Within ML-r²SCAN with HSE06 band edges, Sm_{Ca} in orthorhombic CaGe₂O₅ in Pbam, #55 (growth conditions most conducive to defect formation) (remark: further charges may be stable) is found to have a formation energy with Fermi level in mid gap of -1.02 eV.